# A fitted model's guesses for known or invented materials (not simulated directly)

ML-r²SCAN+U run on TaCrMg2O6 (Immm, No. 71), neutral vacancy on the oxygen sublattice, O-rich finished: defect formation energy = 5.90 eV
ML-r²SCAN+rVV10 run on Ga7K2Te (R-3m, No. 166), neutral vacancy on the tellurium sublattice, Te-rich finished: defect formation energy = 2.60 eV
ML-r²SCAN run on Ag6GeMoS8 (F-43m), neutral S vacancy, S-rich finished: defect formation energy = 1.41 eV
ML-r²SCAN+U run on Mo2Si2O7 (P21/c), neutral Si vacancy, Si-rich finished: defect formation energy = 7.66 eV
ML-r²SCAN+U run on Ni2Rb2Si2O7 (P4/m, No. 83), neutral vacancy on the oxygen sublattice, O-rich finished: defect formation energy = 5.43 eV
ML-r²SCAN run on bromophenylboronic acid (P-1, No. 2), neutral vacancy on the carbon sublattice, C-rich finished: defect formation energy = 0.50 eV
ML-r²SCAN run on barium metal (P6_3/mmc, No. 194), neutral barium vacancy, Ba-rich finished: defect formation energy = 1.05 eV
ML-r²SCAN+U run on ZrMnLu2O6 (P2_1/c, No. 14), neutral vacancy on the oxygen sublattice, O-rich finished: defect formation energy = 6.71 eV
ML-r²SCAN run on Ca2RuPdN (P4/mmm), neutral N vacancy, N-rich finished: defect formation energy = 3.09 eV
ML-r²SCAN run on Al3Au2Sr (C2/m, No. 12), neutral vacancy on the strontium sublattice, Sr-rich finished: defect formation energy = 3.04 eV
ML-r²SCAN+rVV10 run on Li3BN2 (Im-3m), neutral N vacancy, N-rich finished: defect formation energy = 5.01 eV
ML-r²SCAN run on CdSiAsP (Cc), neutral As vacancy, As-rich finished: defect formation energy = 2.90 eV
ML-r²SCAN run on SrPdRu4 (Cmcm), neutral Pd vacancy, Pd-rich finished: defect formation energy = 1.69 eV
ML-r²SCAN run on ZrCuOs2O6 (P4/mmm, No. 123), neutral vacancy on the oxygen sublattice, O-rich finished: defect formation energy = 3.53 eV
ML-r²SCAN run on VW (Fd-3m, No. 227), neutral vacancy on the tungsten sublattice, W-rich finished: defect formation energy = 3.72 eV
ML-r²SCAN run on Rh2IrTlF10 (P-1, No. 2), neutral vacancy on the fluorine sublattice, F-rich finished: defect formation energy = 3.63 eV
ML-r²SCAN run on BaIrHf (P-62c, No. 190), neutral vacancy on the iridium sublattice, Ir-rich finished: defect formation energy = 2.73 eV
ML-r²SCAN run on SnSb4O12 (C2), neutral Sb vacancy, Sb-rich finished: defect formation energy = 10.49 eV
ML-r²SCAN run on Ca12N (P-3m1, No. 164), neutral vacancy on the calcium sublattice, Ca-rich finished: defect formation energy = 0.97 eV
ML-r²SCAN run on CuBAt2 (I-42d, No. 122), neutral vacancy on the astatine sublattice, At-rich finished: defect formation energy = 2.04 eV
ML-r²SCAN+rVV10 run on chromium diselenide (P-3m1, No. 164), neutral vacancy on the selenium sublattice, Se-rich finished: defect formation energy = 1.19 eV
ML-r²SCAN run on CuYS2 (P3m1, No. 156), neutral vacancy on the yttrium sublattice, Y-rich finished: defect formation energy = 7.45 eV
ML-r²SCAN run on TiPd2Pt (Amm2), neutral Pt vacancy, Pt-rich finished: defect formation energy = 2.36 eV
ML-PBEsol run on LaBPt2 (R-3m, No. 166), neutral vacancy on the boron sublattice, B-rich finished: defect formation energy = 0.76 eV
ML-r²SCAN run on ZnPd5Se (P4/mmm, No. 123), neutral vacancy on the zinc sublattice, Zn-rich finished: defect formation energy = 2.68 eV
ML-r²SCAN run on CsRbHf6O13 (Cm), neutral O vacancy, O-rich finished: defect formation energy = 6.42 eV
ML-r²SCAN run on Mo5Ti11N15 (P4mm, No. 99), neutral vacancy on the nitrogen sublattice, N-rich finished: defect formation energy = 0.78 eV
ML-r²SCAN run on RhIn3N4 (Pm-3m, No. 221), neutral vacancy on the rhodium sublattice, Rh-rich finished: defect formation energy = 1.59 eV
ML-r²SCAN run on Ga3RhY (Cmcm, No. 63), neutral vacancy on the gallium sublattice, Ga-rich finished: defect formation energy = 1.71 eV
ML-r²SCAN run on Ni4SrO8 (R-3m, No. 166), neutral vacancy on the oxygen sublattice, O-rich finished: defect formation energy = 1.37 eV
ML-r²SCAN run on Al4GeO8 (P4_2/nnm, No. 134), neutral vacancy on the germanium sublattice, Ge-rich finished: defect formation energy = 11.69 eV
ML-r²SCAN run on Pb3Sr2 (P4/mbm, No. 127), neutral vacancy on the lead sublattice, Pb-rich finished: defect formation energy = 0.80 eV